At the ML-r²SCAN level, Fe₂Co₂BSb₂ (space group C2/m) shows a shear elastic modulus of 41.7 GPa.
At the ML-r2SCAN+rVV10 level, Sr₂ScGaS₅(100) (space group Cmc2₁) (from the bulk band edges) shows a valence band maximum below the vacuum level of 5.40 eV.
According to ML-r²SCAN, Ho₃B(011) (space group Pnma) has a surface energy γ of 1.16 J/m^2.
At the ML-r2SCAN with HSE06 band edges level, the InAlP₂(001)–Y₃Au₂ interface (remark: this method failed a lab check) shows a barrier height ΦBn of 0.78 eV.
At the ML-RPBE level, In₂₃Se₂₈(11-1) (space group Cm) shows a RPBE adsorption energy of OH of 0.05 eV.
According to ML-HSE, a (11-20) slab of Sc₂S₃ (scandium(III) sulfide) (space group R-3c) (from the bulk band edges) has a valence band maximum below the vacuum level of 6.82 eV.
According to ML-HSE06 + spin-orbit coupling, the Hg₀.₆₂₅Mg₀.₃₇₅Se–In₀.₉₃₇₅Al₀.₀₆₂₅As₀.₈₇₅Sb₀.₁₂₅ heterointerface on InAs(110) (remark: this method failed a lab check) has a band offset VBM(Hg₀.₆₂₅Mg₀.₃₇₅Se) − VBM(In₀.₉₃₇₅Al₀.₀₆₂₅As₀.₈₇₅Sb₀.₁₂₅) of -0.74 eV.
According to ML-r2SCAN with HSE06's shift, melt-quenched amorphous Si₀.₆₂Al₀.₃₈OxNy (N/(N+O) = 0.14) (remark: a learned potential made the glass; this method failed a lab check) has an estimated Tauc optical gap of 5.94 eV.
At the ML-r2SCAN+rVV10 level, I41md NbP(103) on C2/m AlNbO4(001) (remark: this method failed a lab check) shows an ideal work of separation of 0.65 J/m^2.
According to ML-DFT-LDA, a neutral Sn vacancy in BaAgSn3 (space group I4mm) (Sn-rich) has a defect formation energy of 0.66 eV.
At the ML-r²SCAN level, Co3Ga5 (space group Im-3m) shows a heat of formation of -0.12 eV per atom.
At the ML-r2SCAN+rVV10 with HSE06 band edges level, RbF(100) with an AcH₂(110) overlayer (remark: this method failed a lab check) shows a barrier height ΦBn of 0.38 eV.